Surrogate-model predictions

Pna21 CdP2(110) on I41/a SrMoO4(001) | estimated r2SCAN+rVV10 | ideal work of separation: 0.6 J/m²
tetragonal TiGa3(112) with a hexagonal YB2(10-11) overlayer | estimated r2SCAN+rVV10 | ideal work of separation: 2.4 J/m²
Pnnm NiSb2(010) on Pm-3m ZrRu(100) | estimated r2SCAN+rVV10 | ideal work of separation: 3 J/m²
hexagonal WN(0001) with a hexagonal Pt2B(0001) overlayer | estimated r2SCAN+rVV10 | ideal work of separation: 5.3 J/m²
I4/mmm ZrH2(101) on C2/c SrAl4O7(110) | estimated r2SCAN+rVV10 (remark: this method failed a lab check: work of separation) | ideal work of separation: 1.5 J/m²
B-terminated YB2(0001)–CuZn(110) interface | estimated r2SCAN+rVV10 (remark: this method has passed no lab check, and failed one on pairs that react) | ideal work of separation: 4 J/m²
trigonal Te(10-10) with a tetragonal ScVO4(100) overlayer | estimated r2SCAN+rVV10 | ideal work of separation: 0.3 J/m²
monoclinic As2S3(010) with a cubic PdAs2(110) overlayer | estimated r2SCAN+rVV10 (remark: this method failed a lab check: work of separation) | ideal work of separation: 0.5 J/m²